Within ML-r²SCAN, GaCu2Ba2F11 in P3_2 is found to have a Debye temperature of 304 K.